At the ML-r²SCAN+rVV10 level, KSmSe₂(10-11) surface in R-3m, No. 166 (remark: 4f levels left out) shows an estimated forbidden gap width at the crystal surface of 2.16 eV.

At the ML-DFT (r2SCAN) level, Ca₆Mg₂C₃N₃(1-12) surface in P-1, No. 2 shows an estimated forbidden gap width at the crystal surface of 0.32 eV.

At the ML-r²SCAN+rVV10 level, Rb₂SiS₄(131) surface in C2/m, No. 12 shows an estimated forbidden gap width at the crystal surface of 2.78 eV.

At the ML-DFT (r2SCAN) level, the (100) surface of SrLa2O4 in Pnma shows an estimated forbidden gap width at the crystal surface of 2.99 eV.